Machine-learning estimates, not calculations

At the estimated r2SCAN+rVV10 level, Fm-3m Cu(100) on P-3m1 HfTe2(0001) shows a work of separation W_sep of 1.06 J/m². According to estimated r2SCAN+rVV10, SrHg (111) on niobium diboride (0001) has a work of separation W_sep of 2.64 J/m². At the estimated r2SCAN+rVV10 level, iridium oxide (110) on TbHg (110) shows a work of separation W_sep of 4.29 J/m². According to estimated r2SCAN+rVV10, Fm-3m Al(110) on P63/m Nb3S4(11-20) has a work of separation W_sep of 1.16 J/m². According to estimated r2SCAN+rVV10, zirconium (0001)/magnesium titanate (0001) (ilmenite structure) (remark: this method failed a lab check: a work of adhesion's change between two substrates) has a work of separation W_sep of 1.87 J/m². According to estimated r2SCAN+rVV10, R3c BiFeO3(11-20) on Cmc21 Sr2Nb2O7(010) has a work of separation W_sep of 1.1 J/m². According to estimated r2SCAN+rVV10, titanium aluminide (101)/vanadium nitride (110) (rock salt structure) (remark: this method has passed no lab check, and failed one on pairs that react) has a work of separation W_sep of 3.76 J/m². At the estimated r2SCAN+rVV10 level, BaO2H2 (001) on indium monoselenide (0001) [P63/mmc] shows a work of separation W_sep of 0.32 J/m². At the estimated r2SCAN+rVV10 level, ruthenium dioxide (101) on La2Pd2O5 (100) (remark: this method failed a lab check: work of separation) shows a work of separation W_sep of 1.25 J/m². At the estimated r2SCAN+rVV10 level, R-3m PtTe(0001) on P-3m1 CaI2(0001) (remark: this method failed a lab check: work of separation) shows a work of separation W_sep of 0.22 J/m². According to estimated r2SCAN+rVV10, diniobium carbide (100) on hexagonal yttrium disilicide (10-11) has a work of separation W_sep of 2.81 J/m². According to estimated r2SCAN+rVV10, scandium monoselenide (100) on diplatinum silicide (112) has a work of separation W_sep of 2.22 J/m².